Hf2CaAgAu2Al3 (#38) by ML-DFT (r2SCAN) -> interband ε2 (3 eV) 13.3
Mn2Be3B2 (#65) by ML-DFT (r2SCAN) -> interband ε2 (3 eV) 13.1
Hf3Cu2Ga4 (#12) by ML-DFT (r2SCAN) -> interband ε2 (3 eV) 14.6
ordered ScSr2Ge0.5Si0.5 (#38) by ML-DFT (r2SCAN) -> interband ε2 (3 eV) 8.2
La3ScGa5Ni12 (P4/mmm) by ML-DFT (r2SCAN) -> interband ε2 (3 eV) 11.1
Ti2Cr9Sn (#123) by ML-DFT (r2SCAN) -> interband ε2 (3 eV) 22.4
Ti3NiRh2Si2Ga (Amm2) by ML-DFT (r2SCAN) -> interband ε2 (3 eV) 17.6
HfTi2Ge6 (#191) by ML-DFT (r2SCAN) -> interband ε2 (3 eV) 21.8